Calculated results with some random noise added

With approximate HSE06, we obtain for the As_Si-As_Si pair in 4H-SiC (remark: a level of As_Si–As_Si(0) may be missing) a neutral binding energy of -0.44 eV.
With approximate HSE06, we obtain for a complex of N on the O site and Si at a Hf site in HfO2 (space group Pca21) a binding energy (attraction positive) for N_O(+1) + Si_Hf(0) → N_O–Si_Hf(+1) of 1.3 eV.